Approximate values from a learned model (not simulated directly):

ML-HSE06 hybrid DFT run on orthorhombic CsNa2Bi in Pmmn, no. 59 finished: predicted Eg = 0.39 eV